Machine-learning estimates (not calculations)

Compound; Space group; System; Theory; Result
tetragonal CaLa₂Cu₂O₆ (calcium lanthanum copper oxide); I4/mmm, tetragonal; -; ML-hybrid DFT (HSE06); estimated band gap 2.69 eV
cubic Pb₃MgS₄ (lead magnesium sulfide); I4̄3m, cubic; Mg/S site exchange, charge: 0; ML-r²SCAN+rVV10; energy to exchange two nearby atoms 5.50 eV